Values estimated by a neural network (not first-principles results):

Ni₃RuLa₄ (I4/mmm) by ML-r²SCAN -> enthalpy of formation -0.16 eV/atom